Estimates only: a machine-learned model predicted what each named method would give, and no value below is a calculation or measurement. Some random noise has been added.

For the segregation energy (energy change on moving the dopant from inside the semiconductor to its most stable interface site) for carbon on a host lattice site where Zr₂Si (relaxed from COD 2310931) meets Si (111) (remark: an idealized interface), the surrogate DFT (r2SCAN) value is -1.0 eV.
What does surrogate hybrid DFT (HSE06) give for the trap binding energy (last interstitial only, all species neutral, positive if trapped) of the AlV complex in silicon (Si) with the niobium interstitial attached? 2.35 eV.
At the surrogate hybrid DFT (HSE06) level, the binding energy (positive if they attract) (between neutral defects) for the Ga-Cu pair (GaSi–CuGe) in zinc-blende SiGe (an ordered alloy) is 0.40 eV.
Entry for a cluster of one P and one Bi substituted next to a vacancy in diamond-cubic Ge (Fd-3m): surrogate hybrid DFT (HSE06) total complex binding energy (summed formation energies of the neutral constituents minus that of the neutral cluster) = about 3.3 eV.
What does surrogate hybrid DFT (HSE06) give for the binding energy E$_b$ (positive means attraction) for neutral defects of Hf substituting for Ge next to S substituting for Ge (Hf$_\text{Ge}$–S$_\text{Ge}$) in zinc-blende Si$_{0.5}$Ge$_{0.5}$ (an ordered alloy)? 0.65 eV.
Note on the dopant-decorated vacancy SnGa2V in diamond cubic Si (Fd-3m) (remark: all defects neutral): total vacancy-dopant binding energy with surrogate hybrid DFT (HSE06) is about 3.64 eV.
Surrogate hybrid DFT (HSE06) | interstitial Li next to interstitial Mo in CaF2 (Fm-3m) | binding energy of the complex for neutral defects (positive = bound) | -0.1 eV
Surrogate r²SCAN+rVV10 puts the relaxed interfacial work of separation for TaSi₂ (0001) coated with Cu (111), with 8.9 atoms/nm² of carbon at the boundary (remark: this method has passed no lab check, and failed one on pairs that react) at 2.58 J/m2.
Surrogate DFT (r2SCAN) predicts the interface segregation energy (lowest-energy interface site minus semiconductor bulk site) for antimony occupying one Si site where Nb₃Pt meets Si (100) (remark: an idealized interface) to be about -1.3 eV.
Surrogate DFT (r2SCAN) relaxed interfacial work of separation for Ta-terminated tungsten carbide-structured TaN (10-11) covered first with 3.7e14 atoms/cm² of chlorine and then with Ga (010) (remark: not checked against measurements): about 1.2 J/m2.
As for the (B$_{\mathrm{i}}$–H$_{\mathrm{O}}$) defect complex in B1 MgO, the E$_b$ for neutral pair from neutral constituents (energy cost of separating the pair) with surrogate hybrid DFT (HSE06) comes out at 4.4 eV.
